These calculated values have been blurred a little, so none is exact

- ferroelectric orthorhombic HfO2, F_O substitution paired with lanthanum substituting for hafnium: approximate HSE06 (remark: the host may rearrange around F_O–La_Hf(+2)) location of ε(+2/+1) above the valence band edge 0.44 eV
- 4H-SiC in P63mc, C on the Si site beside Al at a Si site: approximate HSE06 binding energy for all-neutral constituents 0.02 eV